These calculated values have been blurred a little, so none is exact

polar orthorhombic HfO2, F_O substitution paired with La substituting for Hf by approximate HSE06 => +1/0 level, VBM-referenced 0.39 eV